Output of a DFT surrogate for known or invented materials (not simulated directly)

formula, space group, case, functional, energy required to interchange two atoms on nearby lattice sites [eV]
Al5As4P, C2, "Al–As antisite pair, charge: 0", ML-r2SCAN+rVV10, 3.97